Estimated by a model fitted to DFT

We ran ML-estimated r²SCAN+rVV10 on the NaCl-type KH(110)/orthorhombic LaLuO3(100) interface and found that its interface separation energy is 0.78 J m-2.
When In(101) on Ta2B(101) (CuAl2 structure) is calculated with ML-estimated r²SCAN+rVV10 (remark: this method has passed no lab check, and failed one on pairs that react), the work of interfacial separation per unit area is 2.77 J m-2.
When TiAl(101) on B-ended MgB2(10−14) (aluminium diboride structure) is calculated with ML-estimated r²SCAN+rVV10 (remark: this method has passed no lab check, and failed one on pairs that react), the work of interfacial separation per unit area is 2.64 J m-2.
When the body-centered cubic Li(110)/tetragonal Si3Ge(112) [diamond structure (110)] interface is calculated with ML-estimated r²SCAN+rVV10 (remark: this method failed a lab check: work of separation), the interface separation energy is 2.39 J m-2.
We ran ML-estimated r²SCAN+rVV10 on the body-centered cubic W(111)/trigonal CaZn2As2(10-11) interface (remark: this method failed a lab check: work of separation) and found that its interface separation energy is 2.19 J m-2.
When Fm-3m Ag(100) on R-3m Ba3As2O8(0001) is calculated with ML-estimated r²SCAN+rVV10 (remark: this method failed a lab check: work of separation), the interface separation energy is 0.43 J m-2.
When the CsCl-type HoMg(100)/D0a Cu3Al(001) interface is calculated with ML-estimated r²SCAN+rVV10, the interface separation energy is 2.83 J m-2.
We ran ML-estimated r²SCAN+rVV10 on the face-centered cubic Pd(110)/hexagonal MoTe2(0001) interface (remark: this method failed a lab check: work of separation) and found that its interface separation energy is 1.62 J m-2.
We ran ML-estimated r²SCAN+rVV10 on F-43m InP(100) on C2/c MgGeO3(110) and found that its interface separation energy is 0.59 J m-2.
When the triclinic Ca2V2O7(101)/rhombohedral Al2O3(01-12) interface is calculated with ML-estimated r²SCAN+rVV10, the interface separation energy is 1.3 J m-2.
We ran ML-estimated r²SCAN+rVV10 on the cubic LuMg(110)/cubic CdTe(110) interface (remark: this method failed a lab check: work of separation) and found that its interface separation energy is 1.54 J m-2.
When the 3C-Ag(110)/rhombohedral RbNdS2(10-11) interface is calculated with ML-estimated r²SCAN+rVV10 (remark: this method failed a lab check: work of separation), the interface separation energy is 0.59 J m-2.
When the MgCu2-type ScNi2(111)/hexagonal WN(10-12) interface is calculated with ML-estimated r²SCAN+rVV10, the interface separation energy is 4.5 J m-2.
We ran ML-estimated r²SCAN+rVV10 on the tetragonal YSi2(001)/cubic YIr2(110) interface and found that its interface separation energy is 4.32 J m-2.
We ran ML-estimated r²SCAN+rVV10 on I41/amd Sn(101) on I4/mmm Sr2TiO4(110) (remark: this method failed a lab check: work of separation) and found that its interface separation energy is 0.58 J m-2.
We ran ML-estimated r²SCAN+rVV10 on Im-3m Cr(100) on Im-3m Na(111) and found that its interface separation energy is 1.01 J m-2.
We ran ML-estimated r²SCAN+rVV10 on the interface between K(110) and ScB2(10−11) (aluminium diboride structure) (remark: this method has passed no lab check, and failed one on pairs that react) and found that its work of interfacial separation per unit area is 0.86 J m-2.
We ran ML-estimated r²SCAN+rVV10 on the 3C-Ag(110)/cubic GaP(110) interface (remark: this method failed a lab check: work of separation) and found that its interface separation energy is 1.23 J m-2.
When the cubic Nb3Pt(100)/orthorhombic Ca2Si(011) interface is calculated with ML-estimated r²SCAN+rVV10 (remark: this method failed a lab check: work of separation), the interface separation energy is 2.3 J m-2.
When the WC-type ZrTe(10-11)/cubic ScPtSb(110) interface is calculated with ML-estimated r²SCAN+rVV10 (remark: this method failed a lab check: work of separation), the interface separation energy is 1.93 J m-2.
We ran ML-estimated r²SCAN+rVV10 on the monoclinic MoO2(10-1)/hexagonal Dy(10-10) interface and found that its interface separation energy is 3.82 J m-2.
We ran ML-estimated r²SCAN+rVV10 on the cubic SrTiO3(100)/tetragonal Rb2CaH4(001) interface and found that its interface separation energy is 0.66 J m-2.
When F-43m CdTe(111)B on P-3m1 SrMg2N2(0001) is calculated with ML-estimated r²SCAN+rVV10, the interface separation energy is 0.82 J m-2.
When P63/mmc AuSn(10-10) on P63/mmc WSe2(0001) is calculated with ML-estimated r²SCAN+rVV10 (remark: this method failed a lab check: work of separation), the interface separation energy is 0.4 J m-2.